## Tl<sub>5</sub>MnZrNbO<sub>5</sub>F<sub>6</sub> (P-42<sub>1</sub>m, No. 113)
ML-PBEsol+U results
static ε<sub>r</sub>: 45.9

## β-Al<sub>1.5</sub>In<sub>0.25</sub>Ga<sub>0.25</sub>O<sub>3</sub>/β-AlIn<sub>x</sub>Ga<sub>1−x</sub>O<sub>3</sub> (x = 0.25) heterostructure on β-Al<sub>0.75</sub>In<sub>0.25</sub>GaO<sub>3</sub>(001)
an ML model of a dielectric-dependent hybrid with spin–orbit coupling results
remark: this method failed a lab check
E<sub>v</sub>(β-Al<sub>1.5</sub>In<sub>0.25</sub>Ga<sub>0.25</sub>O<sub>3</sub>) - E<sub>v</sub>(β-AlIn<sub>0.25</sub>Ga<sub>0.75</sub>O<sub>3</sub>): -0.15 eV

## SrTi(PO<sub>4</sub>)<sub>2</sub> (C2/c, No. 15)
ML-r2SCAN meta-GGA results
remark: without LO-TO splitting
top zone-centre optical mode: 1204 cm⁻¹

## crystalline ZrV on amorphous HfSiO4 with 7 O/nm² between them
ML-r2SCAN meta-GGA results
remark: a learned potential made the glass; this method failed a lab check
eWF: 3.86 eV

## CrPdAu<sub>2</sub> (P4/mmm, No. 123)
ML-r2SCAN meta-GGA results
modulus of rigidity (G): 46.7 GPa

## NaNbO<sub>3</sub>/PbTiO<sub>3</sub> heterostructure on AgSbO<sub>3</sub>(001)
an ML model of a dielectric-dependent hybrid with spin–orbit coupling results
remark: this method failed a lab check
E<sub>v</sub>(NaNbO<sub>3</sub>) - E<sub>v</sub>(PbTiO<sub>3</sub>): -1.24 eV

## Ti<sub>2</sub>InS (R3m, No. 160)
ML-r2SCAN meta-GGA results
ħω_p: 3.29 eV

## monoclinic YTaO<sub>4</sub>(001) covered by cubic BaSe(100)
ML-r2SCAN+rVV10 results
remark: this method failed a lab check
W<sub>sep</sub>: 0.65 J m-2

## YZn on top of diamond(001)
ML-r2SCAN with HSE06 band edges results
remark: this method failed a lab check
electron Schottky barrier: 4.48 eV

## BiMoO<sub>4</sub> (C2/c, No. 15)
ML-r2SCAN+rVV10 results
modulus of rigidity (G): 60 GPa

## tetragonal CuInSe<sub>2</sub>(101) covered by fcc Au(111)
ML-r2SCAN+rVV10 results
remark: this method failed a lab check
W<sub>sep</sub>: 1.01 J m-2

## La<sub>4</sub>Ir<sub>3</sub>Cu (Pmm2, No. 25)
ML-r2SCAN meta-GGA results
ΔH<sub>f</sub>: -0.65 eV atom⁻¹

## MgS<sub>2</sub>O<sub>6</sub>F<sub>2</sub> (P-3, No. 147), (11-20)-oriented surface
ML-r2SCAN meta-GGA results
surface energy per unit area: 0.24 J m-2

## MoCdS4 (I-4), (110) surface, from the bulk band edges
ML-r2SCAN meta-GGA results
E<sub>vac</sub> − E<sub>VBM</sub>: 6.30 eV

## Li(110) on Sr2TiO4(001) (K2NiF4 structure)
ML-r2SCAN+rVV10 results
remark: this method failed a lab check
W<sub>sep</sub>: 1.06 J m-2

## FeAs<sub>3</sub>(VO<sub>4</sub>)<sub>6</sub> (R3, No. 146)
ML-r2SCAN+U results
hole effective mass: 11.9 m_0

## SiO<sub>2</sub>-Y<sub>2</sub>O<sub>3</sub>-SrO glass (molar ratio 80.2:13:6.8)
ML-HSE06 hybrid DFT results
remark: a learned potential made the glass
predicted electronic band gap taking tail states into account: 5.79 eV

## BiZn<sub>3</sub>Se<sub>4</sub> (I-42m, No. 121), (102)-oriented surface
ML-RPBE results
CO adsorption energy (RPBE): -0.27 eV

## SrLiAlF<sub>6</sub> (Pm-3m, No. 221)
ML-r2SCAN meta-GGA results
K<sub>0</sub>: 72 GPa

## antiperovskite Na<sub>3</sub>HTe
ML-r2SCAN meta-GGA results
κ<sub>L</sub> (avg., isotopically pure, 300 K, r2SCAN-BTE): 1.62 W m-1 K-1

## Ca<sub>3</sub>SnO (Pm-3m, No. 221), F incorporated on the O sublattice, in the growth that favours it most
ML-r2SCAN with HSE06 band edges results
remark: further charges may be stable
formation energy (E<sub>F</sub> = E<sub>g</sub>/2): 0.31 eV

## GaSiCN (R3m, No. 160)
ML-r2SCAN meta-GGA results
modulus of rigidity (G): 155 GPa

## Ca(111)–C54-structured TiSi<sub>2</sub>(111) interface
ML-r2SCAN+rVV10 results
remark: this method failed a lab check
W<sub>sep</sub>: 1.99 J m-2

## CsCoCrF6 (P21/c)
ML-HSE06 hybrid DFT results
predicted energy gap: 4.52 eV